The following values are all machine-learning estimates of the named functional's results, rather than calculations or measurements. Some random noise has been added.

The neutral-pair binding energy (positive when the pair is more stable than its separate neutral parts) obtained with ML-HSE06 for the nearest-neighbour configuration of one Ru atom adsorbed on the sheet and H at a site normally held by S in monolayer WS2 is about 2.5 eV.
Density functional theory with ML-HSE06 puts the neutral-pair binding energy for the nearest-neighbour configuration of Cl at a site normally held by C and Al at a site normally held by Si in 3C-SiC at 3.6 eV.
In the case of the nearest-neighbour pair of Sn occupying one Zn site and an interstitial F atom in ZnSe, the neutral-pair binding energy from ML-HSE06 is 2.66 eV.
Here the pair binding energy (neutral charge states, negative if unbound) for the B interstitial with substitutional F on the O site as its nearest neighbour in α-Al2O3 is given by ML-HSE06 as about 0.4 eV.
Method: ML-HSE06; property: pair binding energy; structure: the F_i defect trapped at a vacant Si site in zircon, ZrSiO4 (remark: all defects neutral); value: 4.2 eV.
The ML-HSE06 data give the binding energy (separated minus paired, all defects neutral) for a single N interstitial and Si substituting for O on neighbouring sites in crystalline InGaZnO4, with Ga and Zn ordered in rows as 6.2 eV.
If you need the neutral binding energy (referenced to the two isolated neutral defects, positive if pairing is favoured) for the Si_P substitutional defect next to B at an interstitial site in zinc-blende InP, ML-HSE06 gives 1.8 eV.
In this work, the neutral binding energy (referenced to the two isolated neutral defects, positive if pairing is favoured) for the 1NN complex of substitutional Pt with substitutional Cr in diamond at the ML-HSE06 level is 1.8 eV.
We consider F at a site normally held by C and a single Ga atom replacing Si on neighbouring sites in SiC (F-43m) (remark: all defects neutral), for which the ML-HSE06 defect-defect binding energy is 3.11 eV.
At the ML-HSE06 level, the binding energy (separated minus paired, all defects neutral) for Ga occupying one B site paired with H at a site normally held by N at nearest-neighbour distance in bulk hexagonal BN is 4.3 eV.
With the ML-HSE06 functional, the defect-pair binding energy (all species neutral, positive for attraction) for substitutional As on the O site immediately neighbouring substitutional Zn on the Ti site in anatase TiO2 works out to about 1.7 eV.
ML-HSE06 | a complex of the H_i defect and the Fe_i defect at nearest-neighbour separation in CdTe | binding energy (drop in energy from two distant neutral defects to one neutral pair) | about 2.1 eV
The ML-HSE06 value of the defect-pair binding energy (all species neutral, positive for attraction) for a defect pair in InGaZnO4 with the Pt_Zn substitutional defect next to S at a site normally held by O is -0.27 eV.
This section concerns H at an interstitial site taken up by a vacancy left by a missing O atom in ZrSiO4 (I41/amd), whose binding energy (cost of moving the two defects far apart, all species neutral) in ML-HSE06 is 3.6 eV.
